Machine-learning estimates, not calculations

At the surrogate HSE06 level, substitutional Ag on the Ga site immediately neighbouring Be substituting for Ga in β-Ga2O3 (remark: shallow levels aren't counted) shows a 0/-1 level below the conduction band minimum of 2.8 eV.

According to estimated HSE06, the C-on-Al substitution immediately neighbouring a single Mo atom replacing Al in alpha-Al2O3 (R-3c) (remark: shallow levels aren't counted) has a distance of the +4/+3 level below the conduction band of 6.72 eV.

At the ML-predicted HSE06 level, the nearest-neighbour configuration of Si at a site normally held by Hf and a single Ge atom replacing Hf in HfZrO4 (Pc) (an ordered alloy) (remark: shallow levels aren't counted) shows a E_C − ε(+2/+1) of 5.11 eV.

At the surrogate HSE06 level, an O atom occupying a C site paired with substitutional Te on the C sublattice in 4H-SiC (remark: shallow levels aren't counted) shows a depth of the +4/+2 level below the CBM of 2.36 eV.

According to ML-predicted HSE06, the Cl-on-Sb substitution and one H atom in an interstitial position side by side in zinc-blende GaSb (F-43m) (remark: shallow levels aren't counted) has a E_C − ε(+1/-1) of 0.08 eV.

At the ML-estimated HSE06 level, a vacant oxygen site next to a La_i interstitial in hexagonal La2O3 (remark: shallow levels aren't counted) shows a CBM-referenced depth of ε(0/-1) of 0.53 eV.

According to estimated HSE06, a complex of Al substituting for Mg and a Cr atom at an interstitial site in rock-salt MgO (remark: shallow levels aren't counted) has a transition level below conduction band (+4/+3) of 5.2 eV.

At the ML-HSE06 level, a complex of a Ti_Ge substitution and interstitial chlorine in quartz-type GeO2 (remark: shallow levels aren't counted) shows a +1/0 thermodynamic level below the CBM of 2.12 eV.

According to ML-HSE06, the Fe_Zr-Ga_Zr complex in monoclinic ZrO2 (P21/c) (remark: shallow levels aren't counted) has a -1/-2 level below the conduction band minimum of 3.67 eV.

At the surrogate HSE06 level, the 1NN complex of one Cr atom in an interstitial position with Zr on the Ga sublattice in wurtzite GaN (remark: shallow levels aren't counted) shows a transition level below conduction band (+4/+3) of 3.09 eV.

At the ML-HSE06 level, a complex of Ge in place of one Cd atom and substitutional Mn on the Cd sublattice in zinc-blende CdTe (remark: shallow levels aren't counted) shows a depth of the +1/0 level below the CBM of 0.55 eV.

At the estimated HSE06 level, interstitial Be next to interstitial K in 2H-MoS2 (P63/mmc) (remark: shallow levels aren't counted) shows a +2/+1 level below the conduction band minimum of 0.85 eV.